According to ML-HSE06+SOC, In$_{0.4375}$Ga$_{0.5625}$As$_{0.0625}$P$_{0.9375}$/In$_{0.4375}$Al$_{0.5625}$As grown on AlP(001) (remark: this method failed a lab check) has a conduction band discontinuity ΔE$_{c}$ (positive if higher in In$_{0.4375}$Al$_{0.5625}$As) of -0.26 eV.
According to ML-HSE06+SOC, AlP$_{0.4375}$Sb$_{0.5625}$/In$_{0.25}$Ga$_{0.75}$As grown on InP(110) (remark: this method failed a lab check) has a conduction band discontinuity ΔE$_{c}$ (positive if higher in In$_{0.25}$Ga$_{0.75}$As) of -0.73 eV.
According to ML-HSE06+SOC, Al$_{0.8125}$Ga$_{0.1875}$As$_{0.5}$Sb$_{0.5}$/GaP grown on InAs(001) (remark: this method failed a lab check) has a conduction band discontinuity ΔE$_{c}$ (positive if higher in GaP) of -0.72 eV.
According to ML-HSE06+SOC, In$_{0.5}$Ga$_{0.5}$As/GaAs$_{0.75}$Sb$_{0.25}$ grown on In$_{0.25}$Al$_{0.75}$As(001) (remark: this method failed a lab check) has a conduction band discontinuity ΔE$_{c}$ (positive if higher in GaAs$_{0.75}$Sb$_{0.25}$) of 0.32 eV.
According to ML-HSE06+SOC, Al0.1875Ga0.8125As/In0.25Ga0.75As0.5625Sb0.4375 on AlAs(001) (remark: this method failed a lab check) has a conduction band discontinuity ΔE$_{c}$ (positive if higher in In$_{0.25}$Ga$_{0.75}$As$_{0.5625}$Sb$_{0.4375}$) of -0.13 eV.
According to ML-HSE06+SOC, In$_{0.625}$Ga$_{0.375}$As/InP grown on GaSb(001) (remark: this method failed a lab check) has a conduction band discontinuity ΔE$_{c}$ (positive if higher in InP) of 0.45 eV.
According to ML-HSE06+SOC, MgS$_{0.625}$Te$_{0.375}$/InAs grown on InAs$_{0.4375}$P$_{0.5625}$(110) (remark: this method failed a lab check) has a conduction band discontinuity ΔE$_{c}$ (positive if higher in InAs) of -1.32 eV.
At the ML-HSE06+SOC level, AlAs$_{0.375}$P$_{0.625}$/AlAs$_{0.5}$Sb$_{0.5}$ grown on InP(001) (remark: this method failed a lab check) shows a conduction band discontinuity ΔE$_{c}$ (positive if higher in AlAs$_{0.5}$Sb$_{0.5}$) of 0.56 eV.